MnO5As in C2/c
functional: ML-r²SCAN+U
bulk modulus B: 70 GPa

TiAlS4 in C2/m
functional: ML-r²SCAN+rVV10
bulk modulus B: 36 GPa

VYbO4 in I4_1/amd
functional: ML-r2SCAN
bulk modulus B: 139 GPa

CuBiSe2 in R-3m
functional: ML-r²SCAN+rVV10
bulk modulus B: 54 GPa

Ba8Ga2Ge in C2/m
functional: ML-r2SCAN
bulk modulus B: 14 GPa

Ga2Zn4HfBa2Ge6 in P-3m1
functional: ML-r2SCAN
bulk modulus B: 62 GPa

FePd2Ca in P4_2/m
functional: ML-r2SCAN
bulk modulus B: 93 GPa

Ta5SiGe2 in P1
functional: ML-r2SCAN
bulk modulus B: 214 GPa

Al3Au2RhZr3 in P4/nmm
functional: ML-r2SCAN
bulk modulus B: 148 GPa

Zr4MoBa3 in P4/mmm
functional: ML-r2SCAN
bulk modulus B: 31 GPa

TaTeSe2S6 in P42/nmc
functional: ML-r²SCAN+rVV10
bulk modulus B: 25 GPa

ZrSc3Ag3Te8 in R-3m
functional: ML-r2SCAN
bulk modulus B: 45 GPa

Y3Mg3Ba2Sb in P-62m
functional: ML-r2SCAN
bulk modulus B: 31 GPa

InCrBa2 in R3m
functional: ML-r²SCAN+rVV10
bulk modulus B: 15 GPa

Ca6YBi2S12 in F-43m
functional: ML-r²SCAN+rVV10
bulk modulus B: 54 GPa

MnSbP in P2_1/c
functional: ML-r2SCAN
bulk modulus B: 64 GPa

B5MnCo6 in P4/nbm
functional: ML-r2SCAN
bulk modulus B: 262 GPa

Ag6Mg3Sn3Se4S8 in P-1
functional: ML-r2SCAN
bulk modulus B: 43 GPa

Ba2Ag2Au15 in C2/m
functional: ML-r2SCAN
bulk modulus B: 100 GPa

Ba4As2S in Fd-3m
functional: ML-r²SCAN+rVV10
bulk modulus B: 29 GPa

Cr2InB in P63/mmc
functional: ML-r2SCAN
bulk modulus B: 102 GPa

Ir2NiO6 in P321
functional: ML-r2SCAN
bulk modulus B: 241 GPa

MoMn2Zr2Ba7O16 in C2/m
functional: ML-r²SCAN+U
bulk modulus B: 111 GPa

AuSb2P in Cm
functional: ML-r2SCAN
bulk modulus B: 49 GPa

HfNbSi in I4/mmm
functional: ML-r2SCAN
bulk modulus B: 166 GPa

Pt4HfY in P-3
functional: ML-r2SCAN
bulk modulus B: 176 GPa

Au3Rh6Ga2Al in P4/mmm
functional: ML-r2SCAN
bulk modulus B: 202 GPa

CaYAuZn in P4mm
functional: ML-r2SCAN
bulk modulus B: 58 GPa

CsSe3 in P2_1/c
functional: ML-r²SCAN+rVV10
bulk modulus B: 14 GPa

Ga3Au2RhZr3 in P-62m
functional: ML-r2SCAN
bulk modulus B: 150 GPa

Na2TeO5B in Cmcm
functional: ML-r²SCAN+U
bulk modulus B: 56 GPa

SnInZn2Rh4 in P4/mmm
functional: ML-r2SCAN
bulk modulus B: 190 GPa